Learned estimates of DFT results for possibly hypothetical materials

Co7N16Pd (space group P1, no. 1) by ML-r2SCAN meta-GGA -> shear modulus μ 110 GPa